CaSrSc₂In₂ (P3̄m1) was studied in ML-r2SCAN, where its bulk modulus K equals 41.8 GPa. Within ML-PBEsol, ZrTi₂Co₄Sn₂Sb (P6̄) is found to have a bulk modulus K of 158 GPa. NiRhSi₂ (Pmn2₁) was studied in ML-r2SCAN, where its bulk modulus K equals 192 GPa. BaCa₂YPt (P4/mmm) was studied in ML-r2SCAN, where its bulk modulus K equals 31.3 GPa. LaCe₂AcN₄ (P2/m) was studied in ML-r2SCAN, where its bulk modulus K equals 124 GPa. La₈ZrTe₄O₃ (R3̄m) was studied in ML-r²SCAN+rVV10, where its bulk modulus K equals 73 GPa. ScAlSiO₅ (P2₁/c) was studied in ML-r²SCAN+rVV10, where its bulk modulus K equals 158 GPa. La₃NiO (Pm3̄m) was studied in ML-r²SCAN+rVV10, where its bulk modulus K equals 75 GPa.